Estimated by a model fitted to DFT

estimated HSE06 gives Hf-site Sr neighboring Hf-site Mn in monoclinic HfO2 [P2_1/c, no. 14] (remark: shallow levels aren't counted) a transition level below conduction band (+1/0) of 4.9 eV. ML-predicted HSE06 gives Hf-site Ti neighboring O-site Te in HfZrO4 [Pc, no. 7] (ordered mixed crystal) (remark: shallow levels aren't counted) a transition level below conduction band (-1/-2) of 0.62 eV. surrogate HSE06 gives Na on Al's site next to a vacancy of Al in wurtzite AlN [P63mc] (remark: shallow levels aren't counted) a transition level below conduction band (-2/-3) of 2.64 eV. ML-HSE06 predicts that a vacancy on the B sublattice neighboring B-site In in h-BN [P6_3/mmc, no. 194] (remark: shallow levels aren't counted) has a transition level below conduction band (0/-1) of 3.13 eV.